Estimates for ideal, clean interfaces

When Ru₂B₃(10-12) deposited on HfH₂(112) is calculated with estimated r2SCAN+rVV10, the work of separation W_sep is 3.43 J m-2.
We ran estimated r2SCAN+rVV10 on Cu(100) deposited on NaMgF₃(101) (remark: this method failed a lab check: work of separation) and found that its work of separation W_sep is 0.54 J m-2.
When monoclinic Al₂O₃(100) deposited on ZnSnP₂(100) is calculated with estimated r2SCAN+rVV10, the work of separation W_sep is 0.23 J m-2.
When P63/mmc Co(0001) on R-3m RbSmS2(10-14) is calculated with estimated r2SCAN+rVV10 (remark: this method failed a lab check: work of separation), the work of separation W_sep is 1.41 J m-2.